Surrogate-model predictions for possibly hypothetical materials (not calculations)

We ran ML-DFT (r2SCAN) on monoclinic ScNi2Zn2 (No. 11) and found that its ε_2^inter(0.5 eV) is 74. We ran ML-DFT (r2SCAN) on NbIr4Cr3 (P4/mmm) and found that its mean imaginary part of the interband dielectric function from 800 to 2500 nm is 49.4.